Estimated by a model fitted to DFT

[ML-estimated r²SCAN+rVV10] ScTaO4(010) with a NbAs(001) overlayer (remark: this method failed a lab check: work of separation): work of separation = 2.4 J/m²
[ML-estimated r²SCAN+rVV10] Sc3InN(111) with a Ti2GaC(0001) overlayer: work of separation = 4.25 J/m²
[ML-estimated r²SCAN+rVV10] Zr(10-10) with a Fe(110) overlayer: work of separation = 4.12 J/m²
[ML-estimated r²SCAN+rVV10] ZrC(100) with an AuSn(10-11) overlayer: work of separation = 1.83 J/m²
[ML-estimated r²SCAN+rVV10] Na2Se(111) with a BaSiF6(11-20) overlayer: work of separation = 0.33 J/m²
[ML-estimated r²SCAN+rVV10] Li(110) on Al-ended Ti2AlN(0001) (211 MAX structure) (remark: this method has passed no lab check, and failed one on pairs that react): work of separation = 1.82 J/m²
[ML-estimated r²SCAN+rVV10] Ba(110) bonded to TaN(001) (rock salt type) (remark: this method has passed no lab check, and failed one on pairs that react): work of separation = 1.18 J/m²
[ML-estimated r²SCAN+rVV10] Cu2HgSiSe4(010) with a ZrTe5(010) overlayer (remark: this method failed a lab check: work of separation): work of separation = 0.25 J/m²
[ML-estimated r²SCAN+rVV10] ZrPtGe(101) with a TiAl(101) overlayer: work of separation = 3.39 J/m²
[ML-estimated r²SCAN+rVV10] SrTiO3(110) with a CaHI(001) overlayer: work of separation = 0.27 J/m²
[ML-estimated r²SCAN+rVV10] GeS(100) with an Ir2P(111) overlayer (remark: this method failed a lab check: work of separation): work of separation = 1.61 J/m²
[ML-estimated r²SCAN+rVV10] InTaO4(11-1) with a NbSb2(001) overlayer (remark: this method failed a lab check: work of separation): work of separation = 1.71 J/m²
[ML-estimated r²SCAN+rVV10] Cmcm Pd3Te2(010) on I41/a SrMoO4(001) (remark: this method failed a lab check: work of separation): work of separation = 0.68 J/m²
[ML-estimated r²SCAN+rVV10] Sc4C3(110) with a SrF2(110) overlayer: work of separation = 1.03 J/m²
[ML-estimated r²SCAN+rVV10] Fd-3m HfW2(110) on P63/mmc Mg(10-10): work of separation = 2.95 J/m²
[ML-estimated r²SCAN+rVV10] Sr2ZnN2(001) with a ScPd3(100) overlayer (remark: this method failed a lab check: work of separation): work of separation = 2.23 J/m²